Crystal  Symmetry  System  Theory  Remark  Trap level E_t − E_v (+/0) [eV]
ZnZrNb2O8 (zinc zirconium niobium oxide)  P2, No. 3  H_i center  ML-r²SCAN with HSE06 band edges  further charges may be stable  4.16
ScVO4  I41/amd  Si on V's site  ML-DFT-HSE06  further charges may be stable  0.25
ZrSnS3 (zirconium tin sulfide)  Pnma, No. 62  Sb_Sn center  ML-DFT-HSE06  further charges may be stable  1.45
LiCl·H2O  Cmcm, No. 63  Sb_O center  ML-r²SCAN with HSE06 band edges  further charges may be stable  3.27